# Properties predicted by machine learning for real and hypothetical materials (not simulated directly)

Q: What does ML-HSE06 + spin-orbit coupling give for In0.125Al0.5625Ga0.3125As0.9375P0.0625/Al0.5Ga0.5As0.5625P0.4375 on GaAs0.75P0.25(001) (remark: this method failed a lab check)?
A: The valence band discontinuity ΔE_v (positive if higher in In0.125Al0.5625Ga0.3125As0.9375P0.0625) is 0.23 eV.

Task: estimate the ML-HSE06 + spin-orbit coupling result for In0.5625Al0.4375As0.4375P0.5625/In0.3125Al0.6875As0.125P0.875 on GaAs0.375Sb0.625(001) (remark: this method failed a lab check).
Answer: valence band discontinuity ΔE_v (positive if higher in In0.5625Al0.4375As0.4375P0.5625) 0.08 eV

Task: estimate the ML-HSE06 + spin-orbit coupling result for the InSb/CdS1−xTex (x = 0.8125) heterojunction on ZnTe(001) (remark: this method failed a lab check).
Answer: valence band discontinuity ΔE_v (positive if higher in InSb) 0.95 eV

Q: What does ML-HSE06 + spin-orbit coupling give for the InxAl1−xAs (x = 0.0625)/AlxGa1−xAs (x = 0.875) heterojunction on In0.0625Ga0.9375Sb(001) (remark: this method failed a lab check)?
A: The valence band discontinuity ΔE_v (positive if higher in In0.0625Al0.9375As) is -0.05 eV.

Q: What does ML-HSE06 + spin-orbit coupling give for the In0.3125Ga0.6875As0.3125Sb0.6875/In0.125Al0.625Ga0.25As0.625Sb0.375 heterojunction on InP(001) (remark: this method failed a lab check)?
A: The valence band discontinuity ΔE_v (positive if higher in In0.3125Ga0.6875As0.3125Sb0.6875) is 0.65 eV.

Task: estimate the ML-HSE06 + spin-orbit coupling result for the AlxGa1−xP (x = 0.9375)/InxGa1−xP (x = 0.4375) heterojunction on Al0.1875Ga0.8125P(001) (remark: this method failed a lab check).
Answer: valence band discontinuity ΔE_v (positive if higher in Al0.9375Ga0.0625P) -0.73 eV

Q: What does ML-HSE06 + spin-orbit coupling give for the GaAs1−xSbx (x = 0.3125)/InxAl1−xAs (x = 0.5625) heterojunction on InP(110) (remark: this method failed a lab check)?
A: The valence band discontinuity ΔE_v (positive if higher in GaAs0.6875Sb0.3125) is 0.56 eV.

Task: estimate the ML-HSE06 + spin-orbit coupling result for the CdS1−xTex (x = 0.0625)/In0.6875Al0.3125As0.3125P0.6875 heterojunction on InP(001) (remark: this method failed a lab check).
Answer: valence band discontinuity ΔE_v (positive if higher in CdS0.9375Te0.0625) -0.68 eV

Task: estimate the ML-HSE06 + spin-orbit coupling result for MgS0.3125Se0.6875/In0.4375Al0.5Ga0.0625As on AlSb(001) (remark: this method failed a lab check).
Answer: valence band discontinuity ΔE_v (positive if higher in MgS0.3125Se0.6875) -1.65 eV

Task: estimate the ML-HSE06 + spin-orbit coupling result for the AlxGa1−xN (x = 0.625)/InxAl1−xN (x = 0.125) heterojunction on GaN(10−10) (remark: this method failed a lab check).
Answer: valence band discontinuity ΔE_v (positive if higher in Al0.625Ga0.375N) 0.07 eV

Q: What does ML-HSE06 + spin-orbit coupling give for the GaAs/AlAs1−xSbx (x = 0.375) heterojunction on GaAs(001) (remark: this method failed a lab check)?
A: The valence band discontinuity ΔE_v (positive if higher in GaAs) is -0.14 eV.

Task: estimate the ML-HSE06 + spin-orbit coupling result for the InxGa1−xAs (x = 0.375)/InxAl1−xP (x = 0.875) heterojunction on InP(001) (remark: this method failed a lab check).
Answer: valence band discontinuity ΔE_v (positive if higher in In0.375Ga0.625As) 0.52 eV

Task: estimate the ML-HSE06 + spin-orbit coupling result for the In0.8125Ga0.1875As0.5625P0.4375/InxAl1−xP (x = 0.75) heterojunction on GaSb(001) (remark: this method failed a lab check).
Answer: valence band discontinuity ΔE_v (positive if higher in In0.8125Ga0.1875As0.5625P0.4375) 0.23 eV

Q: What does ML-HSE06 + spin-orbit coupling give for the AlAs/GaP heterojunction on In0.1875Ga0.8125P(001) (remark: this method failed a lab check)?
A: The valence band discontinuity ΔE_v (positive if higher in AlAs) is -0.03 eV.

Q: What does ML-HSE06 + spin-orbit coupling give for Al0.0625Ga0.9375As0.3125P0.6875/GaAs0.75P0.25 on InP(001) (remark: this method failed a lab check)?
A: The valence band discontinuity ΔE_v (positive if higher in Al0.0625Ga0.9375As0.3125P0.6875) is -0.12 eV.

Task: estimate the ML-HSE06 + spin-orbit coupling result for InP0.875Sb0.125/In0.0625Al0.9375As0.1875P0.8125 on GaAs(001) (remark: this method failed a lab check).
Answer: valence band discontinuity ΔE_v (positive if higher in InP0.875Sb0.125) 0.91 eV

Q: What does ML-HSE06 + spin-orbit coupling give for In0.625Al0.25Ga0.125As/Al0.375Ga0.625As0.5Sb0.5 on InP(001) (remark: this method failed a lab check)?
A: The valence band discontinuity ΔE_v (positive if higher in In0.625Al0.25Ga0.125As) is -0.34 eV.

Task: estimate the ML-HSE06 + spin-orbit coupling result for the In0.5Al0.25Ga0.25As/InxGa1−xP (x = 0.5) heterojunction on Al0.9375Ga0.0625P(001) (remark: this method failed a lab check).
Answer: valence band discontinuity ΔE_v (positive if higher in In0.5Al0.25Ga0.25As) 0.54 eV

Task: estimate the ML-HSE06 + spin-orbit coupling result for the Si1−xGex (x = 0.78125)/Si1−xGex (x = 0.59375) heterojunction on Si0.75Ge0.25(110) (remark: this method failed a lab check).
Answer: valence band discontinuity ΔE_v (positive if higher in Si0.21875Ge0.78125) 0.20 eV

Q: What does ML-HSE06 + spin-orbit coupling give for InAs/In0.125Al0.875As0.5Sb0.5 on GaSb(001) (remark: this method failed a lab check)?
A: The valence band discontinuity ΔE_v (positive if higher in InAs) is -0.05 eV.

Task: estimate the ML-HSE06 + spin-orbit coupling result for the InxAl1−xAs (x = 0.0625)/InP heterojunction on GaAs(001) (remark: this method failed a lab check).
Answer: valence band discontinuity ΔE_v (positive if higher in In0.0625Al0.9375As) -0.17 eV

Q: What does ML-HSE06 + spin-orbit coupling give for the In0.3125Al0.6875As0.5625P0.4375/In0.3125Al0.125Ga0.5625P heterojunction on GaAs(001) (remark: this method failed a lab check)?
A: The valence band discontinuity ΔE_v (positive if higher in In0.3125Al0.6875As0.5625P0.4375) is -0.01 eV.

Q: What does ML-HSE06 + spin-orbit coupling give for In0.1875Ga0.8125As0.6875Sb0.3125/Hg0.125Mg0.875S0.3125Se0.6875 on InAs(001) (remark: this method failed a lab check)?
A: The valence band discontinuity ΔE_v (positive if higher in In0.1875Ga0.8125As0.6875Sb0.3125) is 1.76 eV.

Q: What does ML-HSE06 + spin-orbit coupling give for Si0.09375Ge0.90625/Si0.90625Ge0.09375 on Si0.5Ge0.5(110) (remark: this method failed a lab check)?
A: The valence band discontinuity ΔE_v (positive if higher in Si0.09375Ge0.90625) is 0.67 eV.

Q: What does ML-HSE06 + spin-orbit coupling give for the In0.4375Ga0.5625As0.6875P0.3125/Al0.625Ga0.375As0.4375Sb0.5625 heterojunction on In0.25Ga0.75As(110) (remark: this method failed a lab check)?
A: The valence band discontinuity ΔE_v (positive if higher in In0.4375Ga0.5625As0.6875P0.3125) is -0.45 eV.

Q: What does ML-HSE06 + spin-orbit coupling give for the AlP/ZnSe1−xTex (x = 0.3125) heterojunction on AlP0.9375Sb0.0625(001) (remark: this method failed a lab check)?
A: The valence band discontinuity ΔE_v (positive if higher in AlP) is -0.78 eV.

Task: estimate the ML-HSE06 + spin-orbit coupling result for the AlxGa1−xAs (x = 0.25)/AlP heterojunction on GaP(110) (remark: this method failed a lab check).
Answer: valence band discontinuity ΔE_v (positive if higher in Al0.25Ga0.75As) 1.24 eV

Task: estimate the ML-HSE06 + spin-orbit coupling result for the Si1−xGex (x = 0.625)/AlxGa1−xAs (x = 0.9375) heterojunction on Ge(110) (remark: this method failed a lab check).
Answer: valence band discontinuity ΔE_v (positive if higher in Si0.375Ge0.625) 0.92 eV

Task: estimate the ML-HSE06 + spin-orbit coupling result for the GaAs1−xSbx (x = 0.9375)/AlAs1−xSbx (x = 0.3125) heterojunction on AlAs(001) (remark: this method failed a lab check).
Answer: valence band discontinuity ΔE_v (positive if higher in GaAs0.0625Sb0.9375) 1.09 eV

Task: estimate the ML-HSE06 + spin-orbit coupling result for the GaAs1−xSbx (x = 0.375)/AlxGa1−xAs (x = 0.75) heterojunction on GaP(001) (remark: this method failed a lab check).
Answer: valence band discontinuity ΔE_v (positive if higher in GaAs0.625Sb0.375) 1.07 eV

Task: estimate the ML-HSE06 + spin-orbit coupling result for the In0.5Al0.5As0.875Sb0.125/InxGa1−xAs (x = 0.8125) heterojunction on InP(001) (remark: this method failed a lab check).
Answer: valence band discontinuity ΔE_v (positive if higher in In0.5Al0.5As0.875Sb0.125) -0.16 eV

Task: estimate the ML-HSE06 + spin-orbit coupling result for the In0.625Al0.375As0.375P0.625/Al0.5625Ga0.4375As0.625Sb0.375 heterojunction on GaSb(001) (remark: this method failed a lab check).
Answer: valence band discontinuity ΔE_v (positive if higher in In0.625Al0.375As0.375P0.625) -0.40 eV